Estimates for ideal, clean interfaces

Pm-3m ZrRh3(111) on Fd-3m ZrMo2(111) by estimated r²SCAN+rVV10 → interfacial work of separation 5.3 J/m2
cubic gallium antimonide (110) covered by cubic rubidium calcium fluoride (100) by estimated r²SCAN+rVV10 → interfacial work of separation 0.3 J/m2
orthorhombic PtGeSe(010) covered by cubic ZrRh₃(100) by estimated r²SCAN+rVV10 (remark: this method failed a lab check: work of separation) → interfacial work of separation 2.6 J/m2
tetragonal pentamolybdenum trisilicide (100) covered by tetragonal manganese aluminum (001) by estimated r²SCAN+rVV10 → interfacial work of separation 4.4 J/m2